Ba6Ca4Fe8MoO26 (space group I222) was studied in ML-r2SCAN+U, where its vib. free energy (100 K) equals 53.0 meV atom⁻¹.
Within ML-r²SCAN, Co3Ag4 (space group I4/mmm) is found to have a vib. free energy (100 K) of 21.0 meV atom⁻¹.
Ge3V2 (space group P4/mbm) was studied in ML-r²SCAN, where its vib. free energy (100 K) equals 32.9 meV atom⁻¹.
Within ML-r²SCAN, TlCu2O2 (space group Imma) is found to have a vib. free energy (100 K) of 41.1 meV atom⁻¹.
Within ML-r²SCAN, Rb2HfF6 (space group P-3m1) is found to have a vib. free energy (100 K) of 33.2 meV atom⁻¹.
Within ML-r2SCAN+rVV10, Na3DyBr6 (space group P21/c) is found to have a vib. free energy (100 K) of 9.6 meV atom⁻¹.
LaAu2(SO4)4 (space group C2/m) was studied in ML-r2SCAN+U, where its vib. free energy (100 K) equals 89.0 meV atom⁻¹.
Rb2GaCuSnSe7 (space group P-1) was studied in ML-r2SCAN+rVV10, where its vib. free energy (100 K) equals 14.8 meV atom⁻¹.
Within ML-r²SCAN, RbHgF4 (space group C2/c) is found to have a vib. free energy (100 K) of 28.2 meV atom⁻¹.
Within ML-r2SCAN+U, GaRu(BO3)2 (space group R-3) is found to have a vib. free energy (100 K) of 103.6 meV atom⁻¹.
Within ML-r²SCAN, Sc5Zn9Ga5Cu6O30 (space group R3m) is found to have a vib. free energy (100 K) of 62.6 meV atom⁻¹.
Within ML-r²SCAN, Zr5B4 (space group R-3m) is found to have a vib. free energy (100 K) of 58.5 meV atom⁻¹.
YCoSi7Mo15 (space group Pnma) was studied in ML-r²SCAN, where its vib. free energy (100 K) equals 41.2 meV atom⁻¹.
CaPbI2Br2 (space group I4/m) was studied in ML-r2SCAN+rVV10, where its vib. free energy (100 K) equals 4.1 meV atom⁻¹.
Within ML-r²SCAN, Ru5Al4Ni (space group P4/mmm) is found to have a vib. free energy (100 K) of 41.2 meV atom⁻¹.
Within ML-r2SCAN+rVV10, Cd(NH2)Cl (space group Pmma) is found to have a vib. free energy (100 K) of 155.7 meV atom⁻¹.
Within ML-r2SCAN+rVV10, Dy2Cl3 (space group C2/m) is found to have a vib. free energy (100 K) of 23.5 meV atom⁻¹.
Within ML-r²SCAN, erbium niobate (space group C2/m) is found to have a vib. free energy (100 K) of 64.0 meV atom⁻¹.
Within ML-r²SCAN, Rb3V5O14 (space group P31m) is found to have a vib. free energy (100 K) of 63.9 meV atom⁻¹.
SrRaSe2 (space group P4/mmm) was studied in ML-r2SCAN+rVV10, where its vib. free energy (100 K) equals 9.3 meV atom⁻¹.
Within ML-r²SCAN, ScCoIn (space group P-62m) is found to have a vib. free energy (100 K) of 24.7 meV atom⁻¹.
Within ML-r2SCAN+rVV10, Mn2TeS6 (space group C2/m) is found to have a vib. free energy (100 K) of 38.5 meV atom⁻¹.
NiMnGa4S8 (space group C2/m) was studied in ML-r²SCAN, where its vib. free energy (100 K) equals 37.7 meV atom⁻¹.
Within ML-r2SCAN+rVV10, VHSe2 (space group P63/mmc) is found to have a vib. free energy (100 K) of 75.2 meV atom⁻¹.
Within ML-r²SCAN, TiV4Ir3Se18 (space group P-4) is found to have a vib. free energy (100 K) of 27.4 meV atom⁻¹.
KGdTe2S4O4 (space group R3m) was studied in ML-r²SCAN, where its vib. free energy (100 K) equals 42.9 meV atom⁻¹.
La3ScO6 (space group R-3) was studied in ML-r²SCAN, where its vib. free energy (100 K) equals 49.8 meV atom⁻¹.
Within ML-r²SCAN, NaGdZnWO6 (space group P21) is found to have a vib. free energy (100 K) of 59.1 meV atom⁻¹.
Within ML-r²SCAN, CuSeF (space group C2) is found to have a vib. free energy (100 K) of 29.0 meV atom⁻¹.
Within ML-r²SCAN, BaCaGa6Sn2O15 (space group P-1) is found to have a vib. free energy (100 K) of 66.1 meV atom⁻¹.
Within ML-r²SCAN, terbium orthoborate (space group Pna21) is found to have a vib. free energy (100 K) of 92.9 meV atom⁻¹.
PoTiO4 (space group P-1) was studied in ML-r²SCAN, where its vib. free energy (100 K) equals 61.5 meV atom⁻¹.